Estimates, from a fitted model

The ML-estimated φ of EuPtS<sub>3</sub>Sn (room temperature) is 4.0 eV. The room-temperature ML-estimated photoelectric work function of YTmS<sub>3</sub> comes to 4.55 eV.